ML-r2SCAN+rVV10 gives melt-quenched amorphous Te0.29S0.29Se0.23Ge0.19 (remark: a learned potential made the glass) a mass density ρm of 4.16 g/cm^3. ML-RPBE predicts that the (211) CaGaFeSn surface (I-43m) has a RPBE adsorption energy of N of -0.34 eV. ML-HSE06 with spin–orbit coupling gives ZnS1−xTex (x = 0.5625)/InxAl1−xP (x = 0.625), strained to GaAs (110) (remark: this method failed a lab check) a barrier height for electrons going from ZnS0.4375Te0.5625 to In0.625Al0.375P of -0.22 eV. ML-HSE06 gives AgIn5Se8 (F-43m) a predicted bandgap of 0.30 eV. ML-r2SCAN predicts that Th4Zr7SnS21O3 (Pmc2_1) has an ε∞ of 8.3. an ML model of a dielectric-dependent hybrid with spin–orbit coupling predicts that BaZrxTi1−xO3 (x = 0.5)/KNbO3, strained to SrTiO3 (001) (remark: this method failed a lab check) has a barrier height for electrons going from BaZr0.5Ti0.5O3 to KNbO3 of -1.21 eV. ML-r2SCAN+rVV10 with HSE06 band edges predicts that Pna21 CdP2(100) on P-421m BaSe3(001) has a barrier height for holes going from CdP2 to BaSe3 of 0.81 eV. ML-r2SCAN+rVV10 gives melt-quenched amorphous Hf0.7La0.17Zr0.13Ox (remark: a learned potential made the glass) an energy of formation of -3.75 eV per atom. ML-HSE06 gives BaSr3F8 (Aea2) an ε∞ of 2.15. ML-r2SCAN predicts that CuMgSiO4 (Imma) has a predicted bandgap of 1.19 eV. ML-r2SCAN gives MoCd8Mn7Si16P32 (I-4) a shear modulus of 46.2 GPa. ML-HSE06 gives silicon at the indium position in MgZrIrIn (F-43m) (remark: further charges may be stable) a charge-state transition level (0/+) referenced to the VBM of 1.11 eV. ML-HSE06 gives Ba3MgSe2As3 (P6_3/mcm) a predicted bandgap of 0.00 eV. ML-r2SCAN+D3 gives melt-quenched amorphous Te0.34As0.32S0.18Ga0.16 (remark: a learned potential made the glass) a ΔEf of -0.14 eV per atom. ML-r2SCAN predicts that La4Cu6SnS10 (P-1) (at 300 K) has a phonon thermal conductivity of the isotopically pure crystal of 0.73 W/m·K. ML-r2SCAN with hybrid band edges gives the amorphous La0.8Y0.2O1.5/Ge insulator-semiconductor interface (remark: a learned potential made the glass; this method failed a lab check) an electron tunneling barrier of 2.70 eV.